Estimates, from a fitted model

For each compound: ML-estimated average atomic volume [Å³]; ML-estimated enthalpy of formation [eV/atom]; ML-estimated compression modulus [GPa]
Na₃BaPCO₇: 13.29 -2.47 52
YErO₃: 14.28 -3.93 150
MoF₇: 14.07 -2.35 11
BaSiSnH₁₀: 12.51 -0.09 19
SrLaIO₂ [Cmcm, No. 63]: 23.1 -3.14 49
TeS₇Br₂: 27.7 -0.09 13
CaBaSi₂O₆: 13.83 -3.39 80
FeAl2Ge2: 15.46 -0.19 110
Sr₂.₇Re₀.₁La₁.₂Ru₀.₉O₇.₃₁: 14.51 -2.79 120
Ga₂Fe₂Lu₂O₉: 11.53 -2.62 180
InNiAsO₅: 12.02 -1.62 120
ZnCu₁.₁Ni₀.₉WO₆: 10.66 -1.66 150
ZnCl(H₂N)₂: 10.56 -0.47 24
FeH₄N₈Cl₄: 14.85 -0.10 14
Cs₃H₂Se₂NO₇: 18.40 -1.27 19
LiHf2NiTeF15: 14.09 -3.09 33
SmNO₄: 12.50 -1.79 80
Cu₀.₈₃Rb₀.₁₇CSNI₀.₀₁ [R3m, No. 160]: 18.60 0.04 28
CoSe3O9F3: 14.32 -1.06 26
Pr₀.₉₆La₀.₀₄CuAs₂ [P4/nmm, No. 129]: 20.0 -0.91 90
HgH4C3SO3Br: 13.87 -0.47 12
ReH₆C₃O₃Se: 11.73 -0.46 14
SrMg₃Ir₂O₉: 11.15 -2.08 160
LiAlCu₂: 12.83 -0.19 90